ML estimates for possibly hypothetical materials.

compound & symmetry & case & functional & remark & result \\
\hline
Na$_{2}$S(111)/BaSiN$_{2}$(010) junction & - & - & ML-r2SCAN+rVV10 & this method failed a lab check & work of separation W$_{sep}$ 0.58 J/m2 \\
V$_{8}$GeSi$_{9}$As$_{6}$ & Pmm2 & interstitial vanadium diffusion, path: the easiest & ML-r2SCAN on a learned potential's paths & - & activation barrier for hopping 1.12 eV \\